ML estimates for real and hypothetical materials (not simulated directly)

crystal	symmetry	functional	refractive index n (λ = 589 nm)
MgMo8O10	#80	ML-r2SCAN+U shifted to the HSE06 gap	3.72
Mn2IBr2Cl	#2	ML-r2SCAN+U+rVV10 shifted to the HSE06 gap	2.04
Ca2ScAlS5	#36	ML-r2SCAN shifted to the HSE06 gap	2.43
RbGd2LiSe4	#63	ML-r2SCAN+rVV10 shifted to the HSE06 gap	2.55